Within ML-DFT-r2SCAN, NiV7 [P-6m2, No. 187] is found to have an unscreened plasma frequency of 3.5 eV.
LiBi [I41/amd, No. 141] was studied in ML-DFT-r2SCAN, where its unscreened plasma frequency equals 6.4 eV.
Ba8La7Al7NiAu9 [Pnma, No. 62] was studied in ML-DFT-r2SCAN, where its unscreened plasma frequency equals 1.4 eV.
TiTa2Cr6 [I41/amd, No. 141] was studied in ML-DFT-r2SCAN, where its unscreened plasma frequency equals 4.4 eV.
LaAg2PtIn [I4mm, No. 107] was studied in ML-DFT-r2SCAN, where its unscreened plasma frequency equals 4.8 eV.
Within ML-DFT-r2SCAN, Zn21Ga40 [P-3m1, No. 164] is found to have an unscreened plasma frequency of 5.4 eV.
Within ML-r2SCAN+rVV10, CdBi2 [C2/m, No. 12] is found to have an unscreened plasma frequency of 6.3 eV.
Within ML-r2SCAN+U, Ca2La3CuFe4O15 [R-3m, No. 166] is found to have an unscreened plasma frequency of 1.8 eV.
LaNiRuPd2 [I-4m2, No. 119] was studied in ML-DFT-r2SCAN, where its unscreened plasma frequency equals 3.3 eV.
Pd5Pt6Sn [Immm, No. 71] was studied in ML-DFT-r2SCAN, where its unscreened plasma frequency equals 4.4 eV.
Ti5TaAg6 [Immm, No. 71] was studied in ML-DFT-r2SCAN, where its unscreened plasma frequency equals 2.9 eV.
AlHf4C3 [P63/mmc, No. 194] was studied in ML-DFT-r2SCAN, where its unscreened plasma frequency equals 3.3 eV.
CuPtSbS2 [Cmc21, No. 36] was studied in ML-DFT-r2SCAN, where its unscreened plasma frequency equals 0.5 eV.
Mg6Pd2Cu [P4mm, No. 99] was studied in ML-DFT-r2SCAN, where its unscreened plasma frequency equals 6.7 eV.
Sr4SnP [P4/mmm, No. 123] was studied in ML-DFT-r2SCAN, where its unscreened plasma frequency equals 2.3 eV.
Within ML-DFT-r2SCAN, Y3CAl [Cmcm, No. 63] is found to have an unscreened plasma frequency of 1.7 eV.